Surrogate-model predictions

| crystal | functional | remark | result |
|---|---|---|---|
| Cu(001) on HfO2(001) (tetragonal zirconia structure) | surrogate r2SCAN+rVV10 | this method failed a lab check: a work of adhesion's change between two substrates | separation work 1 J/m² |
| P63/mmc MoS2(0001) on Fm-3m CeO2(111) | surrogate r2SCAN+rVV10 | - | ideal work of separation (W_sep) 0.42 J/m² |